tetragonal SZr$_{3}$ (No. 82), (S_Zr + Zr_S) defect complex, charge: 0 by ML-DFT-r2SCAN => formation energy of a close antisite pair 3.0 eV